# Neural-network predictions

TaV2/AlGaN2(0001) Schottky junction by ML-r2SCAN with HSE06 band edges (remark: this method failed a lab check) => n-type Schottky barrier 1.14 eV
ScZn12/AlGaAs2(001) Schottky junction by ML-r2SCAN with HSE06 band edges (remark: this method failed a lab check) => n-type Schottky barrier 0.73 eV
Mo3Ge/4H-SiC(0001) Schottky junction by ML-r2SCAN with HSE06 band edges (remark: this method failed a lab check) => n-type Schottky barrier 1.12 eV
ScB2 on AlGaN2(0001) by ML-r2SCAN with HSE06 band edges (remark: this method failed a lab check) => n-type Schottky barrier 2.08 eV
Au2Ga/InGaAs2(001) Schottky junction by ML-r2SCAN with HSE06 band edges (remark: this method failed a lab check) => n-type Schottky barrier 0.09 eV
Er2Pt on O-terminated diamond(001) by ML-r2SCAN with HSE06 band edges (remark: this method failed a lab check; 4f levels left out) => n-type Schottky barrier 3.75 eV
Mg3La on GaN(000-1) by ML-r2SCAN with HSE06 band edges (remark: this method failed a lab check) => n-type Schottky barrier 0.28 eV
ScCu2Ga/AlGaN2(10-10) Schottky junction by ML-r2SCAN with HSE06 band edges (remark: this method failed a lab check) => n-type Schottky barrier 1.68 eV
titanium monosulfide/indium arsenide (110) Schottky junction by ML-r2SCAN with HSE06 band edges (remark: this method failed a lab check) => n-type Schottky barrier -0.42 eV
ScH2 on AlN(000-1) by ML-r2SCAN with HSE06 band edges (remark: this method failed a lab check) => n-type Schottky barrier 2.23 eV
LaOs2/gallium nitride (10-10) Schottky junction by ML-r2SCAN with HSE06 band edges (remark: this method failed a lab check) => n-type Schottky barrier 1.12 eV
indium/SiGe(110) Schottky junction by ML-r2SCAN with HSE06 band edges (remark: this method failed a lab check) => n-type Schottky barrier 0.88 eV
Ti3Cu4/AlGaN2(000-1) Schottky junction by ML-r2SCAN with HSE06 band edges (remark: this method failed a lab check) => n-type Schottky barrier 1.40 eV
nickel monosilicide/gallium nitride (0001) Schottky junction by ML-r2SCAN with HSE06 band edges (remark: this method failed a lab check) => n-type Schottky barrier 0.89 eV
TaIr on Ga2AsSb(001) by ML-r2SCAN with HSE06 band edges (remark: this method failed a lab check) => n-type Schottky barrier 0.10 eV
ZrRh3/SiGe(001) Schottky junction by ML-r2SCAN with HSE06 band edges (remark: this method failed a lab check) => n-type Schottky barrier 0.69 eV
ZrGa/zinc oxide (0001) Schottky junction by ML-r2SCAN with HSE06 band edges (remark: this method failed a lab check) => n-type Schottky barrier -0.77 eV
TaNi3/zinc sulfide (110) Schottky junction by ML-r2SCAN with HSE06 band edges (remark: this method failed a lab check) => n-type Schottky barrier 1.33 eV
Hf5Ga3 on In2AsP(001) by ML-r2SCAN with HSE06 band edges (remark: this method failed a lab check) => n-type Schottky barrier -0.04 eV
TaIr3/3C-SiC(110) Schottky junction by ML-r2SCAN with HSE06 band edges (remark: this method failed a lab check) => n-type Schottky barrier 0.76 eV
Rh2Sb/4H-SiC(000-1) Schottky junction by ML-r2SCAN with HSE06 band edges (remark: this method failed a lab check) => n-type Schottky barrier 1.17 eV
Ta2Co/indium arsenide (110) Schottky junction by ML-r2SCAN with HSE06 band edges (remark: this method failed a lab check) => n-type Schottky barrier -0.44 eV
CaSn3/6H-SiC(000-1) Schottky junction by ML-r2SCAN with HSE06 band edges (remark: this method failed a lab check) => n-type Schottky barrier 2.32 eV
Y5Si3/germanium(001) Schottky junction by ML-r2SCAN with HSE06 band edges (remark: this method failed a lab check) => n-type Schottky barrier 0.28 eV